Estimated by a model fitted to DFT

ML-estimated HSE06 gives a Mn interstitial defect paired with a La monovacancy (Mn_i–V_La) in A-La2O3 (remark: shallow levels aren't counted) a transition level above valence band (+2/+1) of 1.43 eV.
ML-predicted HSE06 predicts that substitutional Sr on the Hf site paired with substitutional Fe on the Hf site (Sr_Hf–Fe_Hf) in monoclinic HfO2 in P21/c, No. 14 (remark: shallow levels aren't counted) has a transition level below conduction band (0/-1) of 4.69 eV.
estimated HSE06 predicts that interstitial W (W_i) diffusion in rhombohedral LiTaO3 in R3c, No. 161 (rhombohedral, q=0) has a migration barrier of 1.58 eV.
ML-estimated HSE06 predicts that Al on Ga's site next to Na on Ga's site in wurtzite GaN in P63mc has a binding energy (positive if they attract) (Al_Ga(0) + Na_Ga(0) → Al_Ga–Na_Ga(0)) of 0.09 eV.